Output of a DFT surrogate for materials that may not exist (not simulated directly).

In2IrMnZn2 (space group No. 115) / ML-DFT (r2SCAN) / spin polarisation of current: 31 %
ordered Mg0.75Cd0.25Se (space group No. 215) / ML-r2SCAN + spin-orbit coupling / conduction spin splitting: 0.0 meV
Sc6Si4Ge3P (space group No. 160) / ML-DFT (r2SCAN) / least unscreened plasma energy over polarisations: 2.70 eV
Y5O7 (space group No. 12) / ML-DFT (r2SCAN) / resistivity times mean free path along best axis: 25.5 ×10⁻¹⁶ Ω m²
Ga9YTe6S5 (space group No. 29) / ML-r2SCAN+rVV10 shifted to the HSE06 gap / estimated onset above band gap: 0.418 eV
Ca7Ba5 (space group No. 25) / ML-DFT (r2SCAN) / elastic constant (C13): 6 GPa
Au4Pt3Re3GaTa3 (space group No. 12) / ML-DFT (r2SCAN) / density: 18.4 g/cm³
Sr16Ti6IrTaO32 (space group P4/mmm), at 300 K / ML-DFT (r2SCAN) / four phonon percent of heat carrying phonons scattering: 13.2
CaVPO6 (space group P-31c), at 300 K / ML-DFT (r2SCAN) / four phonon percent of heat carrying phonons scattering: 5.27
Ca2LaV3O11 (space group P-1) / ML-DFT (r2SCAN) / hole density of states mass: 7.7 m_e
Sr8Pd2Ag (space group Cmmm) / ML-DFT (r2SCAN) / resistivity times mean free path: 38.3 ×10⁻¹⁶ Ω m²
(La2O3)0.57(Ta2O5)0.43 glass / ML-r2SCAN+rVV10 (remark: a learned potential made the glass) / mean coordination of the cations: 6.66